Estimates for ideal, clean interfaces

* MgB2 (10-10)/RhTe (10-11) stack: ML-r2SCAN+rVV10 ideal work of separation (W_sep) 3.3 J/m^2
* FePd (001)/SnSe2 (0001) stack: ML-r2SCAN+rVV10 (remark: this method failed a lab check: work of separation) ideal work of separation (W_sep) 3.1 J/m^2
* Fd-3m Ge(100) on P63/mmc BN(0001): ML-r2SCAN+rVV10 ideal work of separation (W_sep) 0.3 J/m^2
* Sr2ZnN2 (001)/Pr2O2S (01-11) stack: ML-r2SCAN+rVV10 ideal work of separation (W_sep) 1.1 J/m^2
* ZnRh2O4 (110)/BaPbO3 (001) stack: ML-r2SCAN+rVV10 ideal work of separation (W_sep) 2.7 J/m^2
* HfIr3 (110)/CsHgF3 (110) stack: ML-r2SCAN+rVV10 (remark: this method failed a lab check: work of separation) ideal work of separation (W_sep) 2.7 J/m^2
* Pm-3m PdCu3(100) on I-42m Cu2ZnGeS4(110): ML-r2SCAN+rVV10 (remark: this method failed a lab check: work of separation) ideal work of separation (W_sep) 1.3 J/m^2
* Nb3Sn (100)/Cu2ZnSnS4 (001) stack: ML-r2SCAN+rVV10 (remark: this method failed a lab check: work of separation) ideal work of separation (W_sep) 2.9 J/m^2